Q: What does ML-r2SCAN+U give for BaAcFeF6 (space group P2221)?
A: The predicted VBM–CBM gap is 2.74 eV.

Q: What does ML-r²SCAN give for amorphous Fe75W16Ta9 (remark: a learned potential made the glass)?
A: The formation energy per atom (E_form) is 0.23 eV per atom.

Task: estimate the ML-r2SCAN+rVV10 result for amorphous As49Al12Se39 (remark: a learned potential made the glass).
Answer: mass density 4.39 g/cm³

Task: estimate the ML model of a dielectric-dependent hybrid + SOC result for KTaO3/LaAl0.25Sc0.75O3 on SrTiO3(001) (remark: this method failed a lab check).
Answer: VBO (KTaO3 − LaAl0.25Sc0.75O3) -0.28 eV